# Values estimated by a neural network for known or invented materials (not first-principles results)

MgAl<sub>2</sub>O<sub>4</sub>(111) [Fd-3m]/BiOF(001) [P4/nmm] interface / ML-r2SCAN+rVV10 with HSE06 band edges / conduction band lineup (film measured from the substrate): 3.82 eV